Surrogate-model predictions

Compound & Space group & System & Method & Remark & Result \\
\hline
sphalerite ZnTe & - & phosphorus–germanium defect pair (P_Te–Ge_Zn) & ML-HSE06 & - & binding energy (EF at the VBM, > 0 is attractive) 0.94 eV \\
antiferrodistortive SrTiO3 & - & antimony–gallium defect pair (Sb_Ti–Ga_Ti) & ML-predicted HSE06 & - & binding energy (EF at the CBM, > 0 is attractive) -0.03 eV \\
ZrO2 & P21/c & vanadium migration by the interstitial mechanism, monoclinic, charge +4 & estimated r2SCAN & - & migration barrier 2.2 eV \\
wurtzite BeO & P63mc & P on O's site next to Y on Be's site & ML-HSE06 & shallow levels aren't counted & double donor level (+/2+) above Ev 2.4 eV \\
diamond (C) & - & zirconium–palladium defect pair (Zr_C–Pd_C) & ML-predicted HSE06 & shallow levels aren't counted & double donor level (+/2+) below Ec 4.45 eV \\
zinc-blende GaAs & No. 216 & tellurium–chlorine defect pair (Te_As–Cl_As) & ML-estimated HSE06 & - & binding energy (Cl_As^0 + Te_As^+ ⇌ (Cl_As-Te_As)^+, > 0 is attractive) 0.3 eV \\
2H-WSe2 & - & nitrogen–lithium defect pair (N_Se–Li_W) & ML-HSE06 & shallow levels aren't counted & triple acceptor level (3-/2-) above Ev 1.1 eV \\
monoclinic HfO2 & P21/c & vacancy of Hf next to interstitial Cu & ML-HSE06 & - & binding energy (V_Hf^0 + Cu_i^2+ ⇌ (V_Hf-Cu_i)^2+, > 0 is attractive) 1.86 eV \\